Fe3Si(111) on CaO(100) by ML-r²SCAN+rVV10 with HSE06 band edges (remark: this method failed a lab check) → electron barrier 1.59 eV
Au(110) on GaAs(100) by ML-r²SCAN+rVV10 with HSE06 band edges (remark: this method failed a lab check) → electron barrier 0.88 eV